Surrogate-model predictions

With surrogate HSE06, we obtain for the B_Al-Li_Al pair in corundum (Al2O3) a binding energy (positive if they attract) (Fermi level at the valence band's top) of 0.21 eV.
With surrogate HSE06, we obtain for the first-neighbour pair formed by Ga substituting for Si and interstitial F in sinoite (Si2N2O) (remark: shallow levels aren't counted) a (-1/-2) level measured from the valence band maximum of 2.16 eV.
With ML-predicted HSE06, we obtain for a complex of As at a N site and Hf substituting for Ga in wurtzite GaN (space group P63mc) a binding energy at E_F = mid-gap of -0.17 eV.
With surrogate HSE06, we obtain for the Li_i defect paired with P at a site normally held by Si at nearest-neighbour distance in silicon a binding energy (positive if they attract) (between neutral defects) of -0.01 eV.
Calculations on interstitial Fe next to interstitial Fe in bixbyite In2O3 with estimated HSE06 yield a binding energy for all-neutral constituents of 0.32 eV.
Calculations on N on O's site next to Sc on Hf's site in polar orthorhombic HfO2 (space group Pca21) with ML-predicted HSE06 yield a binding energy for all-neutral constituents of 1.43 eV.
Calculations on a nearest-neighbor pair of W in place of one Al atom and an In_Al substitution in wurtzite AlN (space group P63mc) with ML-HSE06 (remark: shallow levels aren't counted) yield a transition level above valence band (-1/-2) of 5.38 eV.
With surrogate r2SCAN, we obtain for the +3 state of Br on O moving with a neighbouring V_O in GeO2 (space group P3121) (α-quartz) a rate-limiting migration barrier of 2.71 eV.
Calculations on a single C atom replacing Zr directly beside one C atom in place of a host O atom in monoclinic ZrO2 with ML-predicted HSE06 yield a binding energy associated with C_O(-2) + C_Zr(-2) → C_O–C_Zr(-4) of 1.22 eV.
Calculations on interstitially diffusing Re in charge state +2 in rock-salt MgO with ML-r2SCAN yield a migration energy of 1.48 eV.
Calculations on N-site Re with an adjacent N vacancy in TiN (rock-salt) with ML-estimated r2SCAN yield a migration enthalpy of 3.86 eV.
With surrogate HSE06, we obtain for a vacancy of W next to interstitial Cr in bulk 2H-WS2 (remark: shallow levels aren't counted) a -1/-2 level relative to the VBM of 1.47 eV.